Surrogate-model predictions

ML-r2SCAN+rVV10 gives orthorhombic CrB (010) on an orthorhombic PdSe2 (001) substrate (remark: this method failed a lab check: work of separation) a W_sep of 2.16 J m-2. ML-r2SCAN+rVV10 gives tetragonal SrGa4 (103) on a cubic HoTe (100) substrate a W_sep of 1.17 J m-2. ML-r2SCAN+rVV10 predicts that Ce (001) on top of Na2O (111) (antifluorite type) (remark: this method failed a lab check: a work of adhesion's change between two substrates) has a W_sep of 0.88 J m-2. ML-r2SCAN+rVV10 predicts that α-Ga (111) on a tetragonal Y2BiO2 (101) substrate has a W_sep of 1.11 J m-2. ML-r2SCAN+rVV10 gives Sc (0001) on top of LaGaO3 (010) (orthorhombic perovskite type) (remark: this method failed a lab check: a work of adhesion's change between two substrates) a W_sep of 4.84 J m-2. ML-r2SCAN+rVV10 gives cubic LaSe (100) on a γ′-Cu3Al (001) substrate a W_sep of 1.65 J m-2. ML-r2SCAN+rVV10 gives cubic ZnSe (110) on a tetragonal CuInS2 (101) substrate a W_sep of 0.41 J m-2. ML-r2SCAN+rVV10 predicts that orthorhombic PtSi (011) on a cubic YPt3 (100) substrate has a W_sep of 3.99 J m-2. ML-r2SCAN+rVV10 predicts that fcc Cu (111) on an orthorhombic CaNb2O4 (010) substrate (remark: this method failed a lab check: work of separation) has a W_sep of 1.36 J m-2. ML-r2SCAN+rVV10 gives cubic CsAu (110) on a monoclinic MgV2O6 (001) substrate a W_sep of 0.36 J m-2. ML-r2SCAN+rVV10 gives rhombohedral Th3N4 (0001) on a trigonal MgBe2N2 (0001) substrate a W_sep of 0.83 J m-2. ML-r2SCAN+rVV10 predicts that cubic LuRh2 (110) on an antifluorite Mg2Si (110) substrate (remark: this method failed a lab check: work of separation) has a W_sep of 3.07 J m-2. ML-r2SCAN+rVV10 predicts that Fm-3m YH2(111) on Fm-3m Cu(110) has a W_sep of 1.91 J m-2. ML-r2SCAN+rVV10 gives α-Pt2Si (100) on a tetragonal TaAs (001) substrate a W_sep of 4.11 J m-2. ML-r2SCAN+rVV10 gives hexagonal TiB2 (10-11) on an antiperovskite Sr3BiN (110) substrate (remark: this method failed a lab check: work of separation) a W_sep of 1.26 J m-2. ML-r2SCAN+rVV10 gives cubic ScS (100) on a L12 HfIr3 (110) substrate a W_sep of 3.07 J m-2.